# A fitted model's guesses for materials that may not exist

monoclinic Cu5As6Pd5 (#12) by ML-r2SCAN -> density 8.66 g/cm³